Estimates for ideal, clean interfaces

With ML-estimated r2SCAN+rVV10, we obtain for PtCoO2(01−12) (delafossite structure) covered by Sb(0001) (remark: this method has passed no lab check, and failed one on pairs that react) a reversible work per unit area to separate the interface into two free surfaces of 0.87 J m-2.